Calculated results with some random noise added

HfO2 [Pca21], complex of substitutional Si on the Hf sublattice and Si at a Hf site / approximate HSE06 / binding energy for all-neutral constituents: 1.24 eV